Estimated by a model fitted to DFT

Calculations on Fd-3m ZnGa2O4(110) on F-43m NbFeSb(110) with ML-estimated r2SCAN+rVV10 yield an interfacial work of separation of 2.28 J/m².
With ML-estimated r2SCAN+rVV10, we obtain for W(100) (Pm3̄n) on hexagonal YCu₅(101̄0) an interfacial work of separation of 3.79 J/m².
Calculations on cubic TiRe(100) on tetragonal ZnGeAs₂(110) with ML-estimated r2SCAN+rVV10 (remark: this method failed a lab check: work of separation) yield an interfacial work of separation of 3.27 J/m².
With ML-estimated r2SCAN+rVV10, we obtain for Rh(111) on NaF(110) (rock salt structure) (remark: this method failed a lab check: a work of adhesion's change between two substrates) an interfacial work of separation of 0.61 J/m².